A fitted model's guesses (not calculations):

With ML-r2SCAN+rVV10, we obtain for Cr3Al2I2 [C2/m, #12] a mean sound speed of 2.2 km/s.

Calculations on Cu3GeSe2S2 [Fmm2, #42] with ML-DFT-r2SCAN yield a mean sound speed of 2.7 km/s.

With ML-DFT-r2SCAN, we obtain for Hf2ScInBi5Pd2 [C2/m, #12] a mean sound speed of 1.7 km/s.

Calculations on La3Pt2Ga4 [C2/m, #12] with ML-DFT-r2SCAN yield a mean sound speed of 2.3 km/s.

Calculations on Ca6Rh2Zn [Fmmm, #69] with ML-DFT-r2SCAN yield a mean sound speed of 2.4 km/s.

Calculations on Sr2PdAu3Zn4 [P-4m2, #115] with ML-DFT-r2SCAN yield a mean sound speed of 1.5 km/s.

Calculations on SrLaNi2 [Amm2, #38] with ML-DFT-r2SCAN yield a mean sound speed of 1.9 km/s.

Calculations on ZrCo3Al2 [P4/mmm, #123] with ML-DFT-r2SCAN yield a mean sound speed of 4.2 km/s.